Neural-network predictions for possibly hypothetical materials (not simulated directly).

formula & symmetry & system & method & remark & result \\
\hline
Si0.15625Ge0.84375/Si0.9375Sn0.0625 on Si0.90625Sn0.09375(001) & - & - & ML-HSE06 with spin–orbit coupling & this method failed a lab check & electron barrier from the first layer into the second -0.47 eV \\
Al2O3-TiO2-SiO2 glass (33.3 mol% TiO2 and 21.7 mol% SiO2, balance Al2O3) & - & - & ML-r²SCAN with HSE06's shift & a learned potential made the glass; this method failed a lab check & predicted Tauc gap 4.40 eV \\
ZnCu3Pt3O10 & P2/c & - & ML-hybrid DFT (HSE06) & - & formation energy -0.71 eV per atom \\
Cr(110) on CoSi2(110) (fluorite structure) & - & - & ML-r²SCAN+rVV10 & this method failed a lab check & work of separation 4.38 J/m² \\
iridium disulfide (IrS2) & Pnma & N incorporated on the S sublattice (N_S) & ML-DD-RSH-CAM & further charges may be stable & transition level above valence band (0/-1) 0.11 eV \\
K2SnSi6O15 & P-1 & - & ML-DFT-PBEsol & - & shear modulus 34.7 GPa \\
TaNbB4 & Immm & - & ML-DFT (r2SCAN) & - & resistivity at 300 K 9.9 μΩ cm \\
Ge2SnAs4 (100) [Aea2] contacted by tetragonal MoO2 (100) & - & - & ML-r²SCAN+rVV10 with HSE06 band edges & this method failed a lab check & electron barrier 0.59 eV \\
interface of β-AlIn0.25Ga0.75O3 with β-Al0.75In0.5Ga0.75O3, strained to β-Al0.25Ga1.75O3 (001) & - & - & an ML model of a dielectric-dependent hybrid with spin–orbit coupling & this method failed a lab check & hole barrier from the first layer into the second -0.28 eV \\
hexagonal close-packed molybdenum & - & Ag as a dilute alloying solute & ML-DFT (r2SCAN) & - & heat of solution from its element 1.77 eV \\
Sc2BiN & P2/m & - & ML-DFT (r2SCAN) & - & plasma frequency 3.52 eV \\
Na2UN2 & P-3m1 & neutral N monovacancy (V_N), N-rich limit & ML-r²SCAN+D4 & - & formation energy 3.46 eV \\
Zr on CdSe(0001) & - & - & ML-DFT (r2SCAN) & - & interface energy -1.05 J/m² \\
zinc tin phosphide (ZnSnP2) & I-42d & (1 0 0) facet & ML-RPBE & - & adsorption energy of S by RPBE -0.69 eV \\
amorphous Fe43Si33W24 oxide & - & - & ML-r²SCAN+rVV10 & a learned potential made the glass & density 4.25 g/cm³ \\
amorphous Si0.6Dy0.4O1.8/monolayer WS2 heterojunction & - & - & ML-r²SCAN with hybrid band edges & a learned potential made the glass; this method failed a lab check; 4f levels left out & electron barrier 2.46 eV \\
Ca2GeS4 & C2/m & (1 1 0) facet, from the bulk band edges & ML-DFT (r2SCAN) & - & ionization potential 6.06 eV \\
Cu6NiGe2Au4S11 & I-42m & - & ML-r²SCAN+rVV10 & - & predicted band gap 0.11 eV \\
CaZrBi & P4/nmm & - & ML-r²SCAN+rVV10, quasi-harmonic to first order & - & mean linear thermal expansion at 300 K by r2SCAN 11.3 10⁻⁶/K \\
interface of GeSn (Sn fraction 0.125) with SiGe (Ge fraction 0.25), strained to Ge0.9Sn0.1 (001) & - & - & ML-HSE06 with spin–orbit coupling & this method failed a lab check & electron barrier from the first layer into the second -0.43 eV \\
Hf2Cu on top of GaSb (110) & - & - & ML-DFT (r2SCAN) & - & interface energy 0.21 J/m² \\
BaMn3O6 & C2 & - & ML-DFT (r2SCAN) & - & mean electron effective mass 3.2 electron masses \\
V(110) on CaTiO3(100) (orthorhombic perovskite structure) & - & - & ML-r²SCAN+rVV10 with HSE06 band edges & - & electron barrier -0.01 eV \\
CoNiTe4O10 & C2/c & - & ML-r²SCAN+U, with HSE06's ε∞ & - & static dielectric constant 15.1 \\
Sc3TaCu3Fe5 & P3m1 & (10-10) facet & ML-RPBE & - & adsorption energy of S by RPBE -3.22 eV \\
Ta2Nb2SnO12 & C2 & - & ML-DFT (r2SCAN) & - & electronic permittivity 5.01 \\
boron trioxide (B2O3) & R-3c & Li interstitial (Li_i) & an ML model of the study of a defect (r²SCAN, against HSE06's band edges) & further charges may be stable & defect's formation energy in mid-gap, under the growth that favours it 0.82 eV \\
HgTe7 & P3121 & - & ML-r²SCAN+rVV10 & - & shear modulus 14.7 GPa \\
W2C (101)/Co (0001) interface & - & - & ML-r²SCAN+rVV10 & this method failed a lab check & work of separation 4.16 J/m² \\
hexagonal MoS2 (0001)/eulytite-type Bi4Ge3O12 (110) heterointerface & - & - & ML-r²SCAN+rVV10 with HSE06 band edges & - & valence offset (film less substrate) 1.66 eV \\
I4/mmm TiAl3(001) on Pnma CsPbBr3(010) & - & - & ML-r²SCAN+rVV10 & this method failed a lab check & work of separation 1.18 J/m² \\
ordered Cd0.2Mg0.8Te & P3m1 & (11-20) facet & ML-r²SCAN+rVV10 & - & ionization potential 5.87 eV \\